Neural-network predictions for materials that may not exist (not calculations)

- AgZn2AlSe4(010) slab in #7: an ML model of the study of adsorption in HSE06 (starting from r²SCAN's structures) adsorption energy of CO by HSE06 -0.33 eV
- cubic calcium(100) on a tetragonal CuBSe2(101) substrate: ML-r²SCAN+rVV10 (remark: this method failed a lab check) work of separation 2.01 J/m²